Surrogate-model predictions

Formula & Symmetry & System & Method & Result \\
\hline
diamond cubic Si & No. 227 & Au–Au complex (AuSi–AuSi) & surrogate DFT-HSE06 & binding energy for E_F at the VBM (energy cost of separating the pair) 1.26 eV \\
wurtzite GaN & P63mc & Mn on Ga's site next to Se on N's site & ML-DFT-HSE06 & binding energy for (Mn_{Ga}–Se_{N})[0] from Mn_{Ga}[-1] + Se_{N}[+1] (energy cost of separating the pair) 0.87 eV \\